* monoclinic Ca3Sn2O6 (calcium tin oxide) (C2/m): ML-r2SCAN+U shear modulus 54 GPa
* monoclinic Bi2O2(SeO4) (C2/c), (10-1) slab: ML-r2SCAN+rVV10 ionization potential (IP) 6.38 eV
* a-Si62C18N11H9 (1.800 g/cc): ML-r2SCAN+rVV10 (remark: a learned potential made the glass) Young's modulus E 71 GPa
* tetragonal TiH2(112) contact to cubic Y3Al5O12(100): ML-r2SCAN+rVV10 with HSE06 band edges (remark: this method failed a lab check) n-type Schottky barrier 1.43 eV
* monoclinic CsNa2BiCl6 (cesium sodium bismuth chloride) (C2/c): ML-r2SCAN+rVV10 CBM effective mass 2.19 m_0
* InAs3O9 (P21/m): ML-HSE06 hybrid DFT formation energy per atom -1.25 eV atom⁻¹
* rhombohedral RbZn2(BO3)Cl2 (R32): ML-r2SCAN meta-GGA static relative permittivity 4.79
* rhombohedral Co2Ni2Ga intermetallic (R-3m): ML-r2SCAN meta-GGA plasma frequency 5.93 eV
* AlAs0.6875Sb0.3125/In0.5625Al0.4375As0.25P0.75 on InP(001): ML-HSE06 + SOC (remark: this method failed a lab check) VBM of the first layer relative to the second layer 0.35 eV
* MgZrF6 (P312), F vacancy: ML-HSE06 hybrid DFT (remark: further charges may be stable) ε(0/-) − Ev 8.37 eV
* rhombohedral EuC2O2N2 (R3c): ML-HSE06 hybrid DFT estimated bandgap 2.30 eV
* rhombohedral ZnIn4P4S (R3m), P vacancy: ML-DD-RSH-CAM (remark: further charges may be stable) ε(+/0) − Ev 1.07 eV